Surrogate-model predictions

Q: What does estimated hybrid DFT (HSE06) give for a complex of Y incorporated on the Hf sublattice and Ba incorporated on the Hf sublattice in monoclinic ordered Hf0.5Zr0.5O2 in Pc (atomically ordered alloy) (remark: shallow levels aren't counted)?
A: The acceptor ionization energy (0/-) is 0.9 eV.

Task: estimate the ML-estimated hybrid DFT (HSE06) result for a complex of S incorporated on the N sublattice and Ba incorporated on the Al sublattice in wurtzite AlN in P63mc (remark: shallow levels aren't counted).
Answer: trap level Et − Ev (+/0) 1.22 eV

Task: estimate the ML-predicted hybrid DFT (HSE06) result for Zn on Ge's site next to interstitial C in diamond-cubic Ge in Fd-3m (remark: shallow levels aren't counted).
Answer: acceptor ionization energy (0/-) 0.29 eV

Task: estimate the surrogate hybrid DFT (HSE06) result for Mn on Hf's site next to Mo on Hf's site in monoclinic HfO2 in P21/c (remark: shallow levels aren't counted).
Answer: trap level Et − Ev (2+/+) 1.36 eV

Task: estimate the estimated hybrid DFT (HSE06) result for interstitial C next to interstitial Ga in zinc-blende GaAs in F-43m (remark: shallow levels aren't counted).
Answer: trap level Et − Ev (3+/2+) 0.09 eV

Q: What does ML-predicted hybrid DFT (HSE06) give for a complex of Na at an interstitial site and a lattice vacancy in diamond (C) (remark: shallow levels aren't counted)?
A: The acceptor ionization energy (0/-) is 2.44 eV.

Task: estimate the surrogate hybrid DFT (HSE06) result for interstitial Cl next to interstitial Cu in α-Al2O3 in R-3c (remark: shallow levels aren't counted).
Answer: trap level Et − Ev (+/0) 4.13 eV

Task: estimate the ML-predicted hybrid DFT (HSE06) result for a complex of vanadium at an interstitial site and a substitutional Pd atom in diamond cubic Si (remark: shallow levels aren't counted).
Answer: trap level Et − Ev (2+/+) 0.04 eV

Q: What does ML-predicted hybrid DFT (HSE06) give for a complex of P incorporated on the Si sublattice and Ag incorporated on the Si sublattice in zinc-blende Si0.5Ge0.5 (atomically ordered alloy) (remark: shallow levels aren't counted)?
A: The trap level Et − Ev (+/0) is 0.15 eV.

Q: What does ML-hybrid DFT (HSE06) give for Fe on Y's site next to a vacancy of Y in cubic Y2O3 in Ia-3 (remark: shallow levels aren't counted)?
A: The trap level Et − Ev (+/0) is 1.11 eV.

Q: What does estimated hybrid DFT (HSE06) give for a complex of N incorporated on the O sublattice and In incorporated on the Zr sublattice in baddeleyite (ZrO2) (remark: shallow levels aren't counted)?
A: The trap level Et − Ev (2+/+) is 1.82 eV.

Q: What does ML-hybrid DFT (HSE06) give for Sr on Si's site next to Ti on Si's site in 4H-SiC in P63mc (remark: shallow levels aren't counted)?
A: The trap level Et − Ev (2+/+) is 0.02 eV.

Task: estimate the surrogate hybrid DFT (HSE06) result for a complex of Y incorporated on the Zn sublattice and Cl incorporated on the S sublattice in sphalerite (ZnS) (remark: shallow levels aren't counted).
Answer: trap level Et − Ev (2+/0) 2.61 eV

Task: estimate the estimated hybrid DFT (HSE06) result for a complex of W incorporated on the Ga sublattice and Si incorporated on the Ga sublattice in β-Ga2O3 in C2/m (remark: shallow levels aren't counted).
Answer: trap level Et − Ev (4+/3+) 1.56 eV

Q: What does ML-hybrid DFT (HSE06) give for a complex of Te incorporated on the O sublattice and Fe incorporated on the Si sublattice in alpha-quartz SiO2 in P3221 (remark: shallow levels aren't counted)?
A: The acceptor ionization energy (0/-) is 3.89 eV.

Task: estimate the surrogate hybrid DFT (HSE06) result for W on Ce's site next to interstitial Mn in ceria (CeO2) in Fm-3m (remark: shallow levels aren't counted).
Answer: trap level Et − Ev (+/0) 2.98 eV